{"formula": "amorphous Ga95Sc5 oxide", "xc": "ML-r2SCAN meta-GGA", "remark": "a learned potential made the glass", "formation energy [eV atom⁻¹]": -2.30}
{"formula": "Ba2TiGd2O7", "sg": "#13", "xc": "ML-r2SCAN+rVV10", "electron effective mass m* [mₑ]": 3.5}
{"formula": "Ba6MgAl2Cd4O14", "sg": "#145", "xc": "ML-r2SCAN+rVV10", "E_form [eV atom⁻¹]": -2.57}
{"formula": "CaMg3C8O16", "sg": "#14", "case": "substitutional Cl impurity at the O site (Cl(O))", "xc": "ML-HSE06 hybrid DFT", "remark": "further charges may be stable", "transition level ε(+/0) measured from the VBM [eV]": 3.03}
{"formula": "CsSm2CuSe4", "sg": "#63", "xc": "ML-r2SCAN+rVV10", "remark": "4f levels left out", "estimated band-gap energy [eV]": 1.01}
{"formula": "MgCoCl4", "sg": "#10", "xc": "ML-HSE06 hybrid DFT", "estimated band-gap energy [eV]": 4.28}
{"formula": "Na2Ca2FeH8", "sg": "#55", "xc": "ML-r2SCAN meta-GGA", "remark": "without LO-TO splitting", "ω_max(Γ) [cm^-1]": 1688}
{"formula": "ScCu2In2", "sg": "#164", "xc": "ML-r2SCAN meta-GGA", "resistivity ρ at 300 K [micro-ohm cm]": 11.3}
{"formula": "Al(NO3)2F", "sg": "C2/c", "case": "(001) surface", "xc": "ML-r2SCAN+rVV10", "ionization energy [eV]": 8.46}
{"formula": "amorphous Sb14As13Te7Se66", "xc": "ML-r2SCAN+rVV10", "remark": "a learned potential made the glass", "mass density [g/cm³]": 4.81}
{"formula": "Rb2Zn3SiP4", "sg": "#72", "case": "(001) face", "xc": "ML-r2SCAN meta-GGA", "ionization energy [eV]": 1.49}
{"formula": "La2O3 (lanthanum sesquioxide)", "sg": "#70", "xc": "ML-r2SCAN+U", "incompressibility [GPa]": 101}
{"formula": "Mg2MnO4", "sg": "#142", "xc": "ML-r2SCAN+U and HSE06", "low-frequency dielectric constant": 10.0}
{"formula": "Cs2Ca6Au2PbSb3", "sg": "I4mm", "xc": "ML-r2SCAN+rVV10", "E_form [eV atom⁻¹]": -0.91}
{"formula": "LiRhSiO4", "sg": "#62", "xc": "ML-r2SCAN meta-GGA", "electron effective mass m* [mₑ]": 2.03}
{"formula": "LaPd7P2", "sg": "#139", "xc": "ML-r2SCAN meta-GGA", "Drude plasma energy ħΩ_p [eV]": 3.80}